These calculated values have been blurred a little, so none is exact.

For monolayer SnO on ZrC(100), the Wad (unrelaxed) expected from approximate r2SCAN+rVV10 is about 0.3 J/m2.
If approximate DFT (r2SCAN) is used for PdRu in contact with a-HfSiO4 (remark: a learned potential made the glass), the resulting W_sep (unrelaxed) is about 0.7 J/m2.
Method: approximate DFT (r2SCAN); property: W_sep (unrelaxed); structure: crystalline HfTi on amorphous ZrO2 with 4.5 O/nm² between them (remark: a learned potential made the glass); value: about 4.1 J/m2.
Modelling crystalline MoWC2 in contact with a-ZrO2, with 2 interfacial O atoms per nm² (remark: a learned potential made the glass) with approximate DFT (r2SCAN), one finds that the W_sep (unrelaxed) is about 3.3 J/m2.
For crystalline Ti3HfN4 in contact with a-ZrO2, with 4.5 interfacial O atoms per nm² (remark: a learned potential made the glass), the W_sep (unrelaxed) expected from approximate DFT (r2SCAN) is about 5.9 J/m2.
Density functional theory with approximate DFT (r2SCAN) puts the W_sep (unrelaxed) for crystalline Hf3Nb in contact with a-HfO2, with 2 interfacial O atoms per nm² (remark: a learned potential made the glass) at about 4.2 J/m2.
When largely disordered Pt3Zr on amorphous ZrO2 with 7 O/nm² between them (remark: a learned potential made the glass) is treated with approximate DFT (r2SCAN), the W_sep (unrelaxed) is 3.47 J/m2.
Within approximate DFT (r2SCAN), the W_sep (unrelaxed) for crystalline Ta on amorphous ZrO2 with 2 O/nm² between them (remark: a learned potential made the glass) comes to about 3.82 J/m2.
Using approximate r2SCAN+rVV10, we find that the Wad (unrelaxed) for monolayer GaS on Nb(110) (remark: the sheet didn't stay whole) is about 5.81 J/m2.
Estimated W_sep (unrelaxed) for crystalline HfNbC2 in contact with a-HfO2, with 2 interfacial O atoms per nm² (remark: a learned potential made the glass) (approximate DFT (r2SCAN)): about 3.97 J/m2.
The approximate DFT (r2SCAN) number for the W_sep (unrelaxed) of largely disordered LuY in contact with a-HfO2 (remark: a learned potential made the glass) is about 4.5 J/m2.
If approximate DFT (r2SCAN) is used for largely disordered AlCa in contact with a-ZrO2, with 2 interfacial O atoms per nm² (remark: a learned potential made the glass), the resulting W_sep (unrelaxed) is about 3.57 J/m2.
In the approximate DFT (r2SCAN) description of largely disordered Hf3Pt in contact with a-ZrO2, with 4.5 interfacial O atoms per nm² (remark: a learned potential made the glass), the W_sep (unrelaxed) is 4.7 J/m2.
If approximate DFT (r2SCAN) is used for crystalline VN in contact with a-HfSiO4 (remark: a learned potential made the glass), the resulting W_sep (unrelaxed) is about 0.57 J/m2.
